compound  symmetry  method  ΔH_f (incl. SOC) [eV per atom]
monoclinic thulium zirconium silicide Tm2Zr3Si4  No. 14  ML-r2SCAN meta-GGA  -0.95
orthorhombic palladium titanium fluoride PdTiF6  No. 26  ML-r2SCAN meta-GGA  -2.80
monoclinic Gd3Au2Al4 intermetallic  No. 12  ML-r2SCAN meta-GGA  -0.72
tetragonal rhodium ditelluride  No. 129  ML-r²SCAN+rVV10  -0.35